# Values estimated by a neural network for real and hypothetical materials

Calculations on the NaSbO3–Sr0.5Pb0.5Zr0.75Ti0.25O3 heterointerface, pseudomorphic on PbTiO3(001) with an ML model of a dielectric-dependent hybrid + SOC (remark: this method failed a lab check) yield a valence band discontinuity ΔE_v (positive if higher in the first layer) of -1.7 eV.
Calculations on the β-AlGa0.75In0.25O3–β-Al1.25In0.5Ga0.25O3 heterointerface, pseudomorphic on β-Al1.25Ga0.75O3(010) with an ML model of a dielectric-dependent hybrid + SOC (remark: this method failed a lab check) yield a valence band discontinuity ΔE_v (positive if higher in the first layer) of 0.0 eV.
Calculations on the β-Y2O3–β-Ga1.5Al0.5O3 heterointerface, pseudomorphic on β-Ga2O3(010) with an ML model of a dielectric-dependent hybrid + SOC (remark: this method failed a lab check) yield a valence band discontinuity ΔE_v (positive if higher in the first layer) of 0.0 eV.
With an ML model of a dielectric-dependent hybrid + SOC, we obtain for the BiSc0.25Al0.75O3–LaIn0.5Al0.5O3 heterointerface, pseudomorphic on KTaO3(001) (remark: this method failed a lab check) a valence band discontinuity ΔE_v (positive if higher in the first layer) of 0.8 eV.
Calculations on the BaSnO3–BaGe0.5Sn0.5O3 heterointerface, pseudomorphic on PrScO3(001) with an ML model of a dielectric-dependent hybrid + SOC (remark: this method failed a lab check) yield a valence band discontinuity ΔE_v (positive if higher in the first layer) of -0.5 eV.
With an ML model of a dielectric-dependent hybrid + SOC, we obtain for the β-Al1.5In0.25Ga0.25O3–β-Ga1.25Al0.75O3 heterointerface, pseudomorphic on β-Al0.25In0.25Ga1.5O3(010) (remark: this method failed a lab check) a valence band discontinuity ΔE_v (positive if higher in the first layer) of -0.2 eV.
With an ML model of a dielectric-dependent hybrid + SOC, we obtain for PbTiO3/SrZrO3 on Sr0.5Pb0.5SnO3(001) (remark: this method failed a lab check) a valence band discontinuity ΔE_v (positive if higher in the first layer) of 1.5 eV.
With an ML model of a dielectric-dependent hybrid + SOC, we obtain for the β-Ga2O3–β-Ga0.75Al1.25O3 heterointerface, pseudomorphic on β-In0.5Ga1.5O3(001) (remark: this method failed a lab check) a valence band discontinuity ΔE_v (positive if higher in the first layer) of 0.2 eV.
Calculations on β-Al1.25In0.25Ga0.5O3/β-Al0.5In0.25Ga1.25O3 on β-Al0.75Ga1.25O3(−201) with an ML model of a dielectric-dependent hybrid + SOC (remark: this method failed a lab check) yield a valence band discontinuity ΔE_v (positive if higher in the first layer) of -0.3 eV.
With an ML model of a dielectric-dependent hybrid + SOC, we obtain for the BaTi0.5Zr0.5O3–SrHfO3 heterointerface, pseudomorphic on Ba0.5Pb0.5TiO3(001) (remark: this method failed a lab check) a valence band discontinuity ΔE_v (positive if higher in the first layer) of 0.4 eV.
Calculations on the β-Ga1.5Al0.5O3–β-Al1.25In0.25Ga0.5O3 heterointerface, pseudomorphic on β-Al0.75Ga1.25O3(010) with an ML model of a dielectric-dependent hybrid + SOC (remark: this method failed a lab check) yield a valence band discontinuity ΔE_v (positive if higher in the first layer) of 0.2 eV.
With an ML model of a dielectric-dependent hybrid + SOC, we obtain for LaAl0.75Sc0.25O3/Ba0.5Sr0.5TiO3 on Ba0.5Pb0.5TiO3(001) (remark: this method failed a lab check) a valence band discontinuity ΔE_v (positive if higher in the first layer) of -0.2 eV.
Calculations on the PbHfO3–BaZrO3 heterointerface, pseudomorphic on PbSn0.5Ti0.5O3(001) with an ML model of a dielectric-dependent hybrid + SOC (remark: this method failed a lab check) yield a valence band discontinuity ΔE_v (positive if higher in the first layer) of 1.1 eV.
With an ML model of a dielectric-dependent hybrid + SOC, we obtain for KTa0.5Sb0.5O3/NaSbO3 on La0.5Y0.5ScO3(001) (remark: this method failed a lab check) a valence band discontinuity ΔE_v (positive if higher in the first layer) of 0.1 eV.
Calculations on the CaSn0.75Zr0.25O3–Sr0.5Ba0.5TiO3 heterointerface, pseudomorphic on SrTiO3(001) with an ML model of a dielectric-dependent hybrid + SOC (remark: this method failed a lab check) yield a valence band discontinuity ΔE_v (positive if higher in the first layer) of -1.1 eV.
With an ML model of a dielectric-dependent hybrid + SOC, we obtain for the PbTi0.5Zr0.5O3–PbZrO3 heterointerface, pseudomorphic on KTaO3(001) (remark: this method failed a lab check) a valence band discontinuity ΔE_v (positive if higher in the first layer) of 0.1 eV.
Calculations on the PbHf0.25Zr0.75O3–SrHf0.5Zr0.5O3 heterointerface, pseudomorphic on LaInO3(001) with an ML model of a dielectric-dependent hybrid + SOC (remark: this method failed a lab check) yield a valence band discontinuity ΔE_v (positive if higher in the first layer) of 1.2 eV.
With an ML model of a dielectric-dependent hybrid + SOC, we obtain for the β-Al0.5In0.25Ga1.25O3–β-AlGa0.75In0.25O3 heterointerface, pseudomorphic on β-Al0.75Ga1.25O3(001) (remark: this method failed a lab check) a valence band discontinuity ΔE_v (positive if higher in the first layer) of 0.2 eV.
Calculations on the CaTi0.25Sn0.75O3–LaSc0.25Ga0.75O3 heterointerface, pseudomorphic on NaSbO3(001) with an ML model of a dielectric-dependent hybrid + SOC (remark: this method failed a lab check) yield a valence band discontinuity ΔE_v (positive if higher in the first layer) of -0.4 eV.
With an ML model of a dielectric-dependent hybrid + SOC, we obtain for the SrSnO3–La0.5Bi0.5In0.5Y0.5O3 heterointerface, pseudomorphic on LaYO3(001) (remark: this method failed a lab check) a valence band discontinuity ΔE_v (positive if higher in the first layer) of -1.0 eV.
With an ML model of a dielectric-dependent hybrid + SOC, we obtain for the β-Al0.75In0.5Ga0.75O3–β-In0.25Al0.75GaO3 heterointerface, pseudomorphic on β-Ga2O3(010) (remark: this method failed a lab check) a valence band discontinuity ΔE_v (positive if higher in the first layer) of 0.0 eV.
Calculations on the LaIn0.25Sc0.75O3–BaTi0.75Sn0.25O3 heterointerface, pseudomorphic on SrZr0.25Hf0.75O3(001) with an ML model of a dielectric-dependent hybrid + SOC (remark: this method failed a lab check) yield a valence band discontinuity ΔE_v (positive if higher in the first layer) of -0.1 eV.
Calculations on the PbTiO3–Pb0.5Ca0.5HfO3 heterointerface, pseudomorphic on SrTiO3(001) with an ML model of a dielectric-dependent hybrid + SOC (remark: this method failed a lab check) yield a valence band discontinuity ΔE_v (positive if higher in the first layer) of 0.0 eV.
With an ML model of a dielectric-dependent hybrid + SOC, we obtain for the Ba0.5Ca0.5Hf0.25Sn0.75O3–SrSnO3 heterointerface, pseudomorphic on AgNbO3(001) (remark: this method failed a lab check) a valence band discontinuity ΔE_v (positive if higher in the first layer) of 0.1 eV.
Calculations on the β-Ga1.5Al0.5O3–β-In0.5Al1.5O3 heterointerface, pseudomorphic on β-Al0.75Ga1.25O3(−201) with an ML model of a dielectric-dependent hybrid + SOC (remark: this method failed a lab check) yield a valence band discontinuity ΔE_v (positive if higher in the first layer) of 0.0 eV.
With an ML model of a dielectric-dependent hybrid + SOC, we obtain for the β-Al1.25In0.25Ga0.5O3–β-Ga0.5Al1.5O3 heterointerface, pseudomorphic on β-Al0.25In0.25Ga1.5O3(−201) (remark: this method failed a lab check) a valence band discontinuity ΔE_v (positive if higher in the first layer) of 0.2 eV.
With an ML model of a dielectric-dependent hybrid + SOC, we obtain for the La0.5Y0.5Ga0.5Lu0.5O3–Ca0.5Pb0.5Sn0.5Ti0.5O3 heterointerface, pseudomorphic on Ca0.5Pb0.5Sn0.5Ti0.5O3(001) (remark: this method failed a lab check) a valence band discontinuity ΔE_v (positive if higher in the first layer) of -0.8 eV.
Calculations on the LaLu0.75Al0.25O3–Sr0.5Ba0.5TiO3 heterointerface, pseudomorphic on SrSnO3(001) with an ML model of a dielectric-dependent hybrid + SOC (remark: this method failed a lab check) yield a valence band discontinuity ΔE_v (positive if higher in the first layer) of 0.1 eV.
With an ML model of a dielectric-dependent hybrid + SOC, we obtain for the β-Al0.75In0.5Ga0.75O3–β-Al0.25In0.5Ga1.25O3 heterointerface, pseudomorphic on β-Al1.5Ga0.5O3(010) (remark: this method failed a lab check) a valence band discontinuity ΔE_v (positive if higher in the first layer) of -0.1 eV.
With an ML model of a dielectric-dependent hybrid + SOC, we obtain for the KTaO3–SrTi0.25Sn0.75O3 heterointerface, pseudomorphic on La0.5Bi0.5Al0.75Sc0.25O3(001) (remark: this method failed a lab check) a valence band discontinuity ΔE_v (positive if higher in the first layer) of 0.2 eV.
Calculations on BaSnO3/BaTi0.25Ge0.75O3 on PbHf0.25Sn0.75O3(001) with an ML model of a dielectric-dependent hybrid + SOC (remark: this method failed a lab check) yield a valence band discontinuity ΔE_v (positive if higher in the first layer) of -0.7 eV.
With an ML model of a dielectric-dependent hybrid + SOC, we obtain for SrZrO3/LaInO3 on KTa0.5Sb0.5O3(001) (remark: this method failed a lab check) a valence band discontinuity ΔE_v (positive if higher in the first layer) of -0.7 eV.